{"formula": "YZn2AlSe5", "sg": "R3m", "case": "(11-20) surface, from the bulk band edges", "xc": "ML-hybrid DFT (HSE06)", "ionization potential [eV]": 5.66}
{"formula": "Bi₂Pt₃S₆", "sg": "P-3m1", "case": "(0001) surface, from the bulk band edges", "xc": "ML-r2SCAN+rVV10", "ionization potential [eV]": 5.22}
{"formula": "RbKNa₂Li₁₂Si₄O₁₆", "sg": "I4/m", "case": "(101) surface, from the bulk band edges", "xc": "ML-DFT (r2SCAN)", "ionization potential [eV]": 4.85}
{"formula": "BeCd3Te4", "sg": "Pmn21", "case": "(110) surface, from the bulk band edges", "xc": "ML-r2SCAN+rVV10", "ionization potential [eV]": 5.48}
{"formula": "YCuTeS", "sg": "Pnma", "case": "(101) surface, from the bulk band edges", "xc": "ML-hybrid DFT (HSE06)", "ionization potential [eV]": 5.42}
{"formula": "Ca₂InSbO₆", "sg": "R-3", "case": "(11-26) surface, from the bulk band edges", "xc": "ML-hybrid DFT (HSE06)", "ionization potential [eV]": 6.70}
{"formula": "CaMn(SeO₃)₂", "sg": "P2₁/c", "case": "(010) surface, from the bulk band edges", "xc": "ML-r2SCAN+U", "ionization potential [eV]": 6.46}
{"formula": "MgAl2Se4", "sg": "Pnma", "case": "(011) surface, from the bulk band edges", "xc": "ML-hybrid DFT (HSE06)", "ionization potential [eV]": 7.17}
{"formula": "K₂Sc₂As₂O", "sg": "I4/mmm", "case": "(001) surface, from the bulk band edges", "xc": "ML-hybrid DFT (HSE06)", "ionization potential [eV]": 2.34}
{"formula": "ordered Mg₀.₈₇₅Zn₀.₁₂₅Te", "sg": "F-43m", "case": "(110) surface, from the bulk band edges", "xc": "ML-hybrid DFT (HSE06)", "ionization potential [eV]": 6.29}
{"formula": "HfSn₄MoO₁₀", "sg": "Pbam", "case": "(010) surface, from the bulk band edges", "xc": "ML-DFT (r2SCAN)", "ionization potential [eV]": 5.08}
{"formula": "KGdTeS₄", "sg": "P2₁", "case": "(10-1) surface, from the bulk band edges", "xc": "ML-r2SCAN+rVV10", "ionization potential [eV]": 5.04}
{"formula": "ScInO₃", "sg": "C2/m", "case": "(13-1) surface, from the bulk band edges", "xc": "ML-DFT (r2SCAN)", "ionization potential [eV]": 6.77}
{"formula": "Cd₂S₃", "sg": "Pnma", "case": "(001) surface, from the bulk band edges", "xc": "ML-hybrid DFT (HSE06)", "ionization potential [eV]": 5.96}
{"formula": "LaY₇F₂₄", "sg": "C2", "case": "(011) surface, from the bulk band edges", "xc": "ML-DFT (r2SCAN)", "ionization potential [eV]": 9.30}
{"formula": "MgF2·H2O", "sg": "Pnma", "case": "(100) surface, from the bulk band edges", "xc": "ML-r2SCAN+rVV10", "ionization potential [eV]": 8.45}
{"formula": "Ta₂NbO₇F", "sg": "Cm", "case": "(001) surface, from the bulk band edges", "xc": "ML-hybrid DFT (HSE06)", "ionization potential [eV]": 9.40}
{"formula": "DySbO4", "sg": "P-1", "case": "(010) surface, from the bulk band edges", "xc": "ML-hybrid DFT (HSE06)", "remark": "4f levels left out", "ionization potential [eV]": 8.13}
{"formula": "Ba₃MgFe₄Si₈O₂₄", "sg": "P-1", "case": "(100) surface, from the bulk band edges", "xc": "ML-r2SCAN+U", "ionization potential [eV]": 4.38}
{"formula": "BeZnSe₂", "sg": "I-42d", "case": "(102) surface, from the bulk band edges", "xc": "ML-r2SCAN+rVV10", "ionization potential [eV]": 6.05}
{"formula": "Na₃TeCl₇", "sg": "Cm", "case": "(010) surface, from the bulk band edges", "xc": "ML-hybrid DFT (HSE06)", "ionization potential [eV]": 7.30}
{"formula": "LaPdAsO₆", "sg": "P-31c", "case": "(10-12) surface, from the bulk band edges", "xc": "ML-hybrid DFT (HSE06)", "ionization potential [eV]": 7.83}
{"formula": "SrZn₆Pd₇F₄₂", "sg": "R-3", "case": "(0001) surface, from the bulk band edges", "xc": "ML-DFT (r2SCAN)", "ionization potential [eV]": 10.17}
{"formula": "ordered CdSe₀.₅S₀.₅", "sg": "I-42d", "case": "(101) surface, from the bulk band edges", "xc": "ML-DFT (r2SCAN)", "ionization potential [eV]": 6.21}
{"formula": "MgSe3", "sg": "P21/m", "case": "(100) surface, from the bulk band edges", "xc": "ML-hybrid DFT (HSE06)", "ionization potential [eV]": 5.66}
{"formula": "Sr₂RhF₈", "sg": "C2/m", "case": "(20-1) surface, from the bulk band edges", "xc": "ML-hybrid DFT (HSE06)", "ionization potential [eV]": 9.52}
{"formula": "LiGaGeO₄", "sg": "R-3", "case": "(11-20) surface, from the bulk band edges", "xc": "ML-DFT (r2SCAN)", "ionization potential [eV]": 8.29}
{"formula": "orthorhombic SrHfO₃", "sg": "Pnma", "case": "(001) surface, from the bulk band edges", "xc": "ML-DFT (r2SCAN)", "ionization potential [eV]": 6.28}
{"formula": "Sm2Te4O11", "sg": "C2/c", "case": "(11-1) surface, from the bulk band edges", "xc": "ML-hybrid DFT (HSE06)", "remark": "4f levels left out", "ionization potential [eV]": 6.65}
{"formula": "Ta₃V₆O₁₁", "sg": "P-3m1", "case": "(0001) surface, from the bulk band edges", "xc": "ML-DFT (r2SCAN)", "ionization potential [eV]": 3.75}
{"formula": "BInO3", "sg": "P63cm", "case": "(11-20) surface, from the bulk band edges", "xc": "ML-DFT (r2SCAN)", "ionization potential [eV]": 6.81}
{"formula": "AlB₁₂H₁₂", "sg": "P-1", "case": "(001) surface, from the bulk band edges", "xc": "ML-hybrid DFT (HSE06)", "ionization potential [eV]": 5.43}